Au(001) on Al-ended Ti2AlN(0001) (211 MAX structure) / ML-r2SCAN+rVV10 (remark: this method failed a lab check) / work of separation: 3.33 J/m^2
Cd2Zn3In2Ga3As5S5 in Pmm2 / ML-r2SCAN meta-GGA / predicted band-gap energy: 0.64 eV
Cu2FeSiSe4(010) in Pmn2_1 / ML-RPBE / H adsorption energy (RPBE): 1.18 eV
Ta2O3S in P2_1 / ML-r2SCAN+rVV10 / bulk modulus B_0: 204 GPa
Ca3MgPt8 in R-3m / ML-r2SCAN meta-GGA / plasma frequency: 3.79 eV
ZrSc13Al9Zn2Pt4 in C2/m / ML-r2SCAN meta-GGA / bulk modulus B_0: 100 GPa
YOCl homobilayer / ML-r2SCAN+rVV10 (remark: this method failed a lab check) / work of separation: 0.266 J/m^2
AsTeCl in Pnma / ML-r2SCAN+rVV10 / formation energy from the elements: -0.38 eV per atom
Zr12Ga3Si2NiGe6 in P63/mmc / ML-r2SCAN meta-GGA / shear modulus: 77 GPa
Zr15Mn4Pd6O10 in P-3m1 / ML-r2SCAN meta-GGA / plasma frequency: 2.02 eV
MnTl2SrBr6 in P2_1/c / ML-r2SCAN+U+rVV10 / formation energy from the elements: -1.46 eV per atom
Li2YBr6 in P-31c / ML-r2SCAN+rVV10 / predicted band-gap energy: 0.00 eV